Machine-learning estimates for known or invented materials

cubic ZrO2(110) deposited on monoclinic As2Se3(010) by ML-r2SCAN+rVV10 with HSE06 band edges -> valence band step from the substrate to the film -1.3 eV